Surrogate-model predictions

We ran ML-HSE06 on Ga-site Cu with an adjacent Ga vacancy, q = -5 in Ga2O3 in C2/m (β-phase) and found that its migration energy is 1.83 eV. When nitrogen replacing a silicon atom beside boron in place of one carbon atom in 4H-SiC is calculated with estimated HSE06, the energy gain upon B_C(-1) + N_Si(+1) → B_C–N_Si(0) is 2.05 eV. When a Cl atom occupying a Ge site next to P in place of one Ge atom in diamond-cubic Ge is calculated with ML-HSE06, the binding energy with the Fermi level at the conduction band's bottom is 1.29 eV. We ran surrogate HSE06 on Be on In's site next to interstitial K in bixbyite In2O3 and found that its binding energy (positive if they attract) (Be_In(0) + K_i(+1) → Be_In–K_i(+1)) is 0.64 eV.